Calculated results with some random noise added

When interstitial platinum diffusion in GaSb (F-43m) (zinc-blende, charge 0) is calculated with approximate r2SCAN, the migration barrier (in all three dimensions) is 0.57 eV.
When La migration by the interstitial mechanism in In2O3 (Ia-3) (bixbyite, charge +3) is calculated with approximate r2SCAN, the migration barrier (in all three dimensions) is 2.18 eV.